Estimated by a model fitted to DFT

estimated HSE06 run on hexagonal BN, one Al atom in place of a host B atom paired with an interstitial Mn atom at nearest-neighbour distance (remark: shallow levels aren't counted) finished: CBM-referenced depth of ε(0/-1) = 1.02 eV
surrogate HSE06 run on bixbyite In2O3, nearest-neighbor pair of substitutional Na on the In sublattice and a F atom occupying an O site (remark: shallow levels aren't counted) finished: transition level below conduction band (0/-1) = 1.85 eV
estimated HSE06 run on tetragonal rutile SnO2, Ba_Sn substitutional defect adjacent to Nb substituting for Sn (remark: shallow levels aren't counted) finished: 0/-1 thermodynamic level below the CBM = 1.81 eV
ML-predicted HSE06 run on 4H-SiC, Be_Si-Ga_C complex (remark: shallow levels aren't counted) finished: CBM-referenced depth of ε(-1/-2) = 1.05 eV